an ML model of the study of adsorption in HSE06+D4 (starting from r²SCAN's structures) predicts that the (10-12) surface plane of N$_{2}$OZr$_{2}$ (P6$_{3}$/mmc) has an adsorption energy of H by HSE06+D4 of -0.95 eV.
ML-RPBE gives the (103) surface plane of AgHf$_{3}$Ru$_{2}$ (P4/mmm) an adsorption energy of H by RPBE of -0.82 eV.
an ML model of the study of adsorption in HSE06+D4 (starting from r²SCAN+rVV10's structures) predicts that the (011) surface plane of Ir$_{2}$NiY$_{2}$ (Cmce) has an adsorption energy of O by HSE06+D4 of -1.83 eV.
ML-RPBE gives the (10-12) surface plane of CuZn$_{3}$Zr$_{2}$ (P6$_{3}$/mmc) an adsorption energy of S by RPBE of -2.64 eV.
ML-DFT (r2SCAN) predicts that the (10-12) surface of HfZr5Al3 (P63/mcm) has an adsorption energy of O by r2SCAN of -3.51 eV.
ML-RPBE predicts that the (010) surface plane of BaSbTe$_{3}$ (P2$_{1}$/c) has an adsorption energy of O by RPBE of 1.09 eV.
an ML model of the study of adsorption in HSE06+D4 (starting from r²SCAN's structures) gives the (101) surface plane of Mg$_{2}$PdTi (I4/mmm) an adsorption energy of H by HSE06+D4 of -0.87 eV.
ML-RPBE predicts that the (221) surface of NiPd4AlAs (P4/mmm) has an adsorption energy of N by RPBE of 0.65 eV.
ML-RPBE predicts that the (10-10) surface of Ba2IrPdGa6 (P-31c) has an adsorption energy of O by RPBE of -0.95 eV.
an ML model of the study of adsorption in HSE06+D4 (starting from r²SCAN's structures) predicts that the (131) surface plane of Mg$_{2}$Pd$_{3}$Sc$_{3}$ (Cmcm) has an adsorption energy of CH3 by HSE06+D4 of -0.17 eV.
ML-RPBE gives the (131) surface plane of BrO$_{4}$ScW (C2/m) an adsorption energy of C by RPBE of 4.76 eV.
an ML model of the study of adsorption in HSE06 (starting from r²SCAN's structures) predicts that the (0001) surface plane of Chevrel phase Mo$_{6}$Se$_{8}$Yb has an adsorption energy of F by HSE06 of -0.72 eV.